Estimated by a model fitted to DFT

crystal, space group, system, theory, result
4H-SiC, -, complex of a substitutional Ge impurity at the Si site and the Mn interstitial (Ge_Si–Mn_i), surrogate HSE06, binding energy (positive if bound) for Ge_Si^{0} + Mn_i^{-1} → (Ge_Si–Mn_i)^{-1} -0.02 eV
rutile GeO2, -, complex of a substitutional Zn impurity at the Ge site and the Mn interstitial (Zn_Ge–Mn_i), ML-estimated HSE06, binding energy (positive if bound) for neutral defects 6.06 eV
monoclinic HfO2, P2_1/c, complex of a substitutional Ti impurity at the Hf site and the H interstitial (Ti_Hf–H_i), ML-HSE06, binding energy (positive if bound) for Ti_Hf^{-1} + H_i^{+1} → (Ti_Hf–H_i)^{0} 0.57 eV
2H-MoS2, P63/mmc, N on S's site next to Y on Mo's site, ML-estimated HSE06, binding energy (positive if bound) for Fermi energy at the conduction band edge -0.55 eV
monoclinic ZrO2, -, complex of a substitutional Ge impurity at the Zr site and a substitutional S impurity at the O site (Ge_Zr–S_O), ML-estimated HSE06, binding energy (positive if bound) for Fermi level at the host's own trapped hole's level 1.12 eV
Si, -, complex of the Li interstitial and the N interstitial (Li_i–N_i), ML-HSE06, binding energy (positive if bound) for Li_i^{+1} + N_i^{0} → (Li_i–N_i)^{+1} 0.68 eV
HfZrO4, Pc, "complex of a substitutional Ga impurity at the Hf site and a substitutional Ge impurity at the Hf site (Ga_Hf–Ge_Hf), chemically ordered alloy", surrogate HSE06, binding energy (positive if bound) for neutral defects 0.41 eV
GaN, -, complex of a substitutional As impurity at the N site and a substitutional Br impurity at the N site (As_N–Br_N), ML-predicted HSE06, binding energy (positive if bound) for Fermi energy at the conduction band edge 0.17 eV
InGaZnO4, P2/m, "complex of a substitutional Al impurity at the Zn site and a substitutional Ta impurity at the In site (Al_Zn–Ta_In), chemically ordered alloy", ML-HSE06, binding energy (positive if bound) for Al_Zn^{+1} + Ta_In^{+2} → (Al_Zn–Ta_In)^{+3} -0.5 eV
α-Al2O3, R-3c, F on O's site next to Re on Al's site, estimated HSE06, binding energy (positive if bound) for F_O^{+1} + Re_Al^{+1} → (F_O–Re_Al)^{+2} -0.4 eV
alpha-quartz SiO2, P3_221, complex of a substitutional Fe impurity at the Si site and a substitutional Re impurity at the Si site (Fe_Si–Re_Si), ML-predicted HSE06, binding energy (positive if bound) for Fe_Si^{0} + Re_Si^{+1} → (Fe_Si–Re_Si)^{+1} 1.5 eV
c-BN, -, complex of a substitutional O impurity at the N site and a substitutional Sr impurity at the B site (O_N–Sr_B), ML-predicted HSE06, binding energy (positive if bound) for O_N^{0} + Sr_B^{-1} → (O_N–Sr_B)^{-1} 2.48 eV
cubic boron arsenide, F-43m, Mg on the B site complexed with Zn on the B site, ML-predicted HSE06, binding energy (positive if bound) for Mg_B^{-1} + Zn_B^{+1} → (Mg_B–Zn_B)^{0} 0.48 eV
monoclinic Ga2O3, -, complex of a substitutional P impurity at the Ga site and a substitutional Zr impurity at the Ga site (P_Ga–Zr_Ga), estimated HSE06, binding energy (positive if bound) for P_Ga^{0} + Zr_Ga^{+1} → (P_Ga–Zr_Ga)^{+1} 0.4 eV